At the ML-r²SCAN level, Ni5In3 [Cmmm] shows a universal anisotropy index A^U of 1.35.